Estimated by a model fitted to DFT

{"formula": "carborundum", "sg": "P63mc", "case": "Mn diffusing interstitially, 4H, +1 charge state", "xc": "ML-predicted HSE", "migration barrier [eV]": 3.35}
{"formula": "theta-aluminium oxide", "case": "complex formed by Al-site Sb and Al-site Hf", "xc": "estimated HSE", "remark": "shallow levels aren't counted", "(-/2-) charge transition level below the CBM [eV]": 0.12}
{"formula": "HfO2", "sg": "Pca21", "case": "B on Hf's site next to F on O's site", "xc": "surrogate HSE", "complex binding energy for (B_Hf-F_O)[+] from B_Hf[0] + F_O[+] (energy released on pairing) [eV]": 0.63}